Task: estimate the ML model of the study of adsorption in HSE06 (starting from r2SCAN+rVV10's structures) result for a (001)-oriented surface of CuIn<sub>2</sub>Rb<sub>6</sub>K<sub>2</sub>AsS<sub>6</sub> in I-4m2.
Answer: adsorption energy E<sub>ads</sub> of O at the HSE06 level 1.47 eV

Task: estimate the ML-PBEsol with spin–orbit coupling result for Cr<sub>2</sub>Zr in Fd-3m.
Answer: ρ(300 K) 39.4 μΩ·cm

Q: What does ML-r2SCAN and HSE06 give for Co3ErOs2O9 in P63/mmc?
A: The electronic contribution to the dielectric constant is 5.82.

Task: estimate the ML-r2SCAN+rVV10 result for a (111)-oriented surface of A15 IrMo<sub>3</sub>.
Answer: work function φ 4.33 eV

Task: estimate the ML-r2SCAN with HSE06 band edges result for Sb on Se's site in YAgSe2 in P212121 (in the growth that favours it most) (remark: further charges may be stable).
Answer: defect formation energy E^f for a mid-gap Fermi level 1.79 eV

Task: estimate the ML-r2SCAN+rVV10 result for the (100) face of ReS2F3 in Cmce.
Answer: surface energy 0.13 J/m^2

Q: What does ML-DFT (r2SCAN) give for a (110)-oriented surface of OsCoReB<sub>6</sub> in Ama2?
A: The surface energy is 2.58 J/m^2.

Q: What does ML-r2SCAN and r2SCAN+rVV10 give for InAgP<sub>2</sub>Se<sub>6</sub> in C2?
A: The low-frequency dielectric constant is 13.1.

Task: estimate the ML-r2SCAN with HSE06 band edges result for AlGaSb<sub>2</sub> (110) covered by Ni<sub>3</sub>Ge (remark: this method failed a lab check).
Answer: n-type Schottky barrier 0.39 eV

Q: What does ML-DFT (r2SCAN) give for the a-ZrO<sub>2</sub>–ZnW interface (remark: a learned potential made the glass; this method failed a lab check)?
A: The effective work function of the metal on the dielectric is 3.93 eV.

Q: What does ML-DFT (r2SCAN) give for PdCu2Zn in P4/mmm?
A: The shear modulus μ is 61 GPa.

Task: estimate the ML-DFT (r2SCAN) result for Pd solute in Al at 500 K.
Answer: GB segregation free energy -0.38 eV

Task: estimate the ML-r2SCAN+rVV10 result for CoAl (110) on a Li<sub>3</sub>PO<sub>4</sub> (010) substrate (remark: this method failed a lab check).
Answer: work of interfacial separation per unit area 0.54 J/m^2

Task: estimate the ML-HSEsol result for GePO3N in P1.
Answer: formation enthalpy -1.58 eV per atom

Q: What does ML-r2SCAN+rVV10 with HSE06 band edges give for Ti at the Cu position in CuKS in Pnma (growth conditions giving the lowest defect formation energy) (remark: further charges may be stable)?
A: The defect formation energy E^f for a mid-gap Fermi level is 3.68 eV.

Q: What does ML-r2SCAN+rVV10 give for Ga<sub>2</sub>TlRbCl<sub>8</sub> in R-3?
A: The effective mass of electrons is 0.75 m₀.